Surrogate-model predictions

| Formula | Theory | Remark | Result |
|---|---|---|---|
| trigonal Ta2C (10-10) covered by hexagonal Ru (0001) | ML-r2SCAN+rVV10 | - | interface separation energy 5.92 J/m^2 |
| orthorhombic BiInO3 (110) covered by SnSe (010) [Cmcm] | ML-r2SCAN+rVV10 | - | interface separation energy 0.48 J/m^2 |
| Fm-3m Ag(100) on Cmcm YSi(111) | ML-r2SCAN+rVV10 | - | interface separation energy 1.92 J/m^2 |
| tetragonal MoSi2 (110) covered by tetragonal NbP (001) | ML-r2SCAN+rVV10 | - | interface separation energy 4.63 J/m^2 |
| P3121 Te(10-10) on C2/m Zn2V2O7(110) | ML-r2SCAN+rVV10 | - | interface separation energy 0.27 J/m^2 |
| SiO2 (110) [I-42d] covered by cubic AgBr (100) | ML-r2SCAN+rVV10 | - | interface separation energy 0.7 J/m^2 |
| tetragonal FePt (101) covered by cubic Cu3Au (111) | ML-r2SCAN+rVV10 | - | interface separation energy 3.49 J/m^2 |
| La (111) in contact with Sc-terminated ScB2 (11−21) (aluminium diboride type) | ML-r2SCAN+rVV10 | this method has passed no lab check, and failed one on pairs that react | work of interfacial separation per unit area 2.02 J/m^2 |